Formula & Theory & Remark & Estimated Tauc gap [eV] \\
\hline
melt-quenched amorphous hafnium niobium lanthanum oxide (Hf$_{0.75}$Nb$_{0.17}$La$_{0.08}$O$_{2.045}$) & ML-r2SCAN with HSE06's shift & a learned potential made the glass; this method failed a lab check & 4.48 \\